# Estimates from a network trained on simulations for known or invented materials (not calculations)

Task: estimate the ML-DFT-r2SCAN result for Sc4Hf8Ta4C15 in R-3m, no. 166.
Answer: optical reflectivity R at 550 nm 39.8 %

Q: What does ML-DFT-r2SCAN give for Mg6Pt5 in Cm, no. 8?
A: The optical reflectivity R at 550 nm is 60.7 %.

Q: What does ML-DFT-r2SCAN give for Ga5TaC5 in C2/m, no. 12?
A: The optical reflectivity R at 550 nm is 38.1 %.

Q: What does ML-r2SCAN+rVV10 give for CaRuSb2 in P4/nmm, no. 129?
A: The optical reflectivity R at 550 nm is 55.2 %.

Task: estimate the ML-DFT-r2SCAN result for Pd6AuSi in P4/mmm, no. 123.
Answer: optical reflectivity R at 550 nm 59.5 %

Q: What does ML-DFT-r2SCAN give for Mg3Mn3Zn2Ga in P-62m, no. 189?
A: The optical reflectivity R at 550 nm is 63.5 %.

Q: What does ML-DFT-r2SCAN give for WRhGa in P-3m1, no. 164?
A: The optical reflectivity R at 550 nm is 55.3 %.

Q: What does ML-DFT-r2SCAN give for Ca6PtAgIn in P312?
A: The optical reflectivity R at 550 nm is 66.6 %.

Q: What does ML-DFT-r2SCAN give for Sr2Hg3SiGe4 in P-4m2?
A: The optical reflectivity R at 550 nm is 53.8 %.

Q: What does ML-DFT-r2SCAN give for Ti6Mn5Ir in Immm, no. 71?
A: The optical reflectivity R at 550 nm is 50.9 %.

Q: What does ML-DFT-r2SCAN give for SrY18In12Pd3Au2 in Fmm2, no. 42?
A: The optical reflectivity R at 550 nm is 51.7 %.

Q: What does ML-DFT-r2SCAN give for Ba3LaMg17In16 in R3m, no. 160?
A: The optical reflectivity R at 550 nm is 70.7 %.

Q: What does ML-DFT-r2SCAN give for Mg2Rh3Al2 in R3m, no. 160?
A: The optical reflectivity R at 550 nm is 60.6 %.

Q: What does ML-r2SCAN+rVV10 give for Y6GeSe2S3 in C2/m, no. 12?
A: The optical reflectivity R at 550 nm is 21.9 %.

Q: What does ML-DFT-r2SCAN give for Mg3Ag2Al in Cmmm?
A: The optical reflectivity R at 550 nm is 81.7 %.

Q: What does ML-DFT-r2SCAN give for Eu2O2Te in I4/mmm, no. 139?
A: The optical reflectivity R at 550 nm is 8.9 %.